ML estimates (not calculations)

## K2ThBe2Pb3F16 in I4
ML-r2SCAN results
vibrational Helmholtz free energy at 600 K: -120 meV/atom

## Li₄(OH)₃Cl in P2₁/m, #11
ML-r2SCAN results
vibrational Helmholtz free energy at 600 K: 39 meV/atom

## Nb3Ni in Pm-3n
ML-r2SCAN results
vibrational Helmholtz free energy at 600 K: -161 meV/atom

## Mg₆Ga₂₃ in Fm-3m, #225
ML-r2SCAN results
vibrational Helmholtz free energy at 600 K: -193 meV/atom

## Cs₃ScN₈ in P-3m1, #164
ML-r2SCAN+rVV10 results
vibrational Helmholtz free energy at 600 K: -96 meV/atom

## MnPd₅In₂ in Fmmm, #69
ML-r2SCAN results
vibrational Helmholtz free energy at 600 K: -191 meV/atom

## Bi₄Te₃S₃ in R3m, #160
ML-r2SCAN+rVV10 results
vibrational Helmholtz free energy at 600 K: -229 meV/atom

## HfTa₃Ti₄Mo₂Ir₁₂ in F222, #22
ML-r2SCAN results
vibrational Helmholtz free energy at 600 K: -164 meV/atom

## HgBr₂ in I4₁/acd, #142
ML-r2SCAN+rVV10 results
vibrational Helmholtz free energy at 600 K: -283 meV/atom

## Sr₂Sc₄PaS₁₄ in Pbam, #55
ML-r2SCAN+rVV10 results
vibrational Helmholtz free energy at 600 K: -124 meV/atom

## NaTmO₂ in P2₁, #4
ML-r2SCAN results
vibrational Helmholtz free energy at 600 K: -79 meV/atom

## Ca₂₆ZnF₅₄ in Fm-3m, #225
ML-r2SCAN results
vibrational Helmholtz free energy at 600 K: -85 meV/atom